A fitted model's guesses for known or invented materials (not simulated directly).

Formula, Symmetry, System, Method, Remark, Result
"junction between InxAl1−xN (x = 0.0625) and GaN, coherently strained to (0001)-oriented Al0.0625Ga0.9375N", -, -, ML-HSE06 with spin–orbit coupling, this method failed a lab check, conduction band offset ΔEc (positive if lower in the first layer) -1.0 eV
Cu2O, Fd-3m, "(111) surface, from the bulk band edges", ML-DFT-HSE06, -, ionization energy 5.7 eV
Ir (001)/PtCoO2 (11−20) (delafossite structure) interface, -, -, ML-r²SCAN+rVV10, this method failed a lab check, ideal work of separation 3.1 J/m²
Ta2SbS10, P21212, (010) surface, ML-RPBE, -, RPBE-calculated chlorine adsorption energy ΔE_Cl* 0.1 eV
Ti7Si3, Cmme, -, ML-DFT-r2SCAN, -, electrical resistivity at 300 K 116 uOhm cm
orthorhombic NbIBr3, #71, -, ML-r²SCAN and r²SCAN+rVV10, -, static εr 8
Zn3V2O8, Cmce, "V and Zn on each other's sites, charge: 0", ML-DFT-r2SCAN, -, E_f (close antisite pair) 2.9 eV
rhombohedral AcLi6Sb3, #166, Ac antisite on the Li site (Ac_Li), ML-DD-RSH-CAM, further charges may be stable, (1+/0) defect level above the top of the valence band 0.7 eV